Rough figures, taken from calculations and perturbed at random

According to approximate HSE06, the B_C-Si_C complex in 4H-SiC has a transition level above valence band (+1/0) of 0.58 eV.
According to approximate HSE06, Be substituting for Ga next to Te in place of one As atom in CuAu-I ordered InGaAs2 (P-4m2) (an ordered alloy) has a binding energy in the neutral charge state of 1.07 eV.
According to approximate HSE06, a complex of substitutional Ga on the Al site and C substituting for Al at nearest-neighbour separation in alpha-Al2O3 (R-3c) (remark: C_Al–Ga_Al(-1) has rearranged away from the named sites) has a +1/-1 charge-state transition energy above the VBM of 4.71 eV.
At the approximate HSE06 level, the B_Al-V_Al complex in wurtzite AlN (remark: B_Al–v_Al can rearrange into a lower defect) shows a -1/-2 level relative to the VBM of 2.39 eV.
According to approximate r2SCAN, mobile interstitial P, q = +5 in hexagonal La2O3 (remark: The lowest form's or the saddle's largest moves, in the smaller cell and then in HSE06, add up to over 0.8 Å, so HSE06's value is less sure) has a migration barrier (within the (0 0 1) plane) of 3.02 eV.
At the approximate HSE06 level, Cd replacing a Ga atom next to a F atom at an interstitial site in wurtzite GaN (remark: Cd_Ga–F_i(+1) can rearrange into a lower defect; Cd_Ga–F_i can rearrange into a lower defect; F_i can rearrange into a lower defect) shows a pair binding energy at total charge +1 of 0.17 eV.
According to approximate HSE06, S on O's site in bixbyite In2O3 (remark: the host may rearrange around S_O(+6); S_O(+6) may not be converged; the host may rearrange around S_O(+4); S_O(+4) may not be converged) has an energy of the +6/+4 transition below the conduction band bottom of 1.86 eV.
At the approximate r2SCAN level, interstitial F diffusion in HfZrO4 (Pc) (ordered ferroelectric, charge -1) shows a hopping barrier for long-range diffusion (along [0 0 1]) of 0.87 eV.
According to approximate HSE06, C at a site normally held by O and a single Ge atom replacing Si on neighbouring sites in alpha-quartz SiO2 (P3221) (remark: C_O–Ge_Si(+3) can rearrange into a lower defect; C_O–Ge_Si(+3) has rearranged away from the named sites; C_O–Ge_Si(+3) may not be converged; C_O–Ge_Si can rearrange into a lower defect; the host may rearrange around C_O–Ge_Si(+3)) has a pair binding energy at total charge +3 of 2.19 eV.
At the approximate HSE06 level, the nearest-neighbour configuration of an empty Zn lattice site and a vacancy on the Zn sublattice in sphalerite ZnSe (remark: v_Zn–v_Zn can rearrange into a lower defect) shows a -2/-3 ionization level above the VBM of 1.38 eV.
According to approximate r2SCAN, Be atom at an interstitial site, q = +2 in crystalline InGaZnO4, with Ga and Zn ordered in rows has a diffusion barrier (along [0 1 0]) of 1.54 eV.
According to approximate r2SCAN, vacancy-mediated Y_Ga (V_Ga partner) carrying total charge -3 in zinc-blende GaP has a kinetic barrier to long-range diffusion (in all three dimensions) of 2.75 eV.